# Machine-learning estimates for real and hypothetical materials

Task: estimate the ML model of a dielectric-dependent hybrid+SOC result for β-Al1.5Ga0.5O3/β-Al1.25Ga0.75O3 on β-Ga2O3(001) (remark: this method failed a lab check).
Answer: electron barrier from the first layer into the second -0.2 eV

Task: estimate the ML-r2SCAN result for Er$_{4}$O$_{4}$S$_{3}$ in P1, triclinic (remark: without LO-TO splitting).
Answer: highest zone-center phonon frequency 609 cm-1

Task: estimate the ML-r2SCAN+rVV10 result for TiO$_{2}$(CO$_{2}$) in P-1, triclinic.
Answer: mean electron effective mass 5 m_e

Q: What does ML-r2SCAN+rVV10 give for GdRhO$_{3}$ in P4$_{2}$/mmc, tetragonal?
A: The shear modulus is 68 GPa.

Q: What does ML-r2SCAN give for Sr2NbN3 in Cmc21 (remark: without LO-TO splitting)?
A: The highest zone-center phonon frequency is 845 cm-1.

Task: estimate the ML-r2SCAN+rVV10 result for NiGe(001) deposited on ScAlN$_{2}$(110) [wurtzite (10-10)] (remark: this method failed a lab check).
Answer: work of separation 2.0 J/m²

Q: What does ML-r2SCAN give for Mn in dilute solid solution in Ag in P6$_{3}$/mmc, hexagonal?
A: The heat of solution from its element is 0.2 eV.

Q: What does ML-r2SCAN give for CaZnSeS (11-20) in P3m1, trigonal?
A: The ionization energy is 5.1 eV.

Q: What does ML-r2SCAN give for Li$_{2}$CuI$_{3}$ (110) in Cmc2$_{1}$, orthorhombic?
A: The ionization energy is 5.6 eV.

Q: What does ML-r2SCAN+rVV10 give for amorphous Mg-doped WO$_{3}$ (24 cation % Mg) (remark: a learned potential made the glass)?
A: The formation energy is -2.4 eV/atom.

Task: estimate the ML model of the study of adsorption in HSE06 (starting from r2SCAN's structures) result for aeschynite-type YFeWO$_{6}$ (310).
Answer: adsorption energy of NH3 by HSE06 -1.3 eV

Q: What does ML-HSE06+SOC give for the In$_{0.8125}$Al$_{0.1875}$As$_{0.5}$P$_{0.5}$/In$_{0.1875}$Ga$_{0.8125}$As$_{0.25}$Sb$_{0.75}$ heterojunction, coherently strained to (001)-oriented InP (remark: this method failed a lab check)?
A: The electron barrier from the first layer into the second is 0.2 eV.

Q: What does ML-HSE06+SOC give for the Hg$_{0.125}$Zn$_{0.875}$S$_{0.5625}$Te$_{0.4375}$/Ga$_{0.375}$In$_{0.625}$P heterojunction, coherently strained to (001)-oriented In$_{0.6875}$Al$_{0.3125}$P (remark: this method failed a lab check)?
A: The electron barrier from the first layer into the second is -0.2 eV.

Q: What does ML-r2SCAN+rVV10 with HSE06 band edges give for Ba$_{2}$ZnAs$_{2}$(110) covered by GaAs(110)?
A: The valence offset (film less substrate) is -0.8 eV.

Q: What does ML-r2SCAN give for Dy3InAg3HSe6O2 in P-4?
A: The hole mass is 1.0 m_e.

Q: What does ML-r2SCAN give for CaAu$_{3}$Sb in Pm, monoclinic?
A: The bulk modulus is 75 GPa.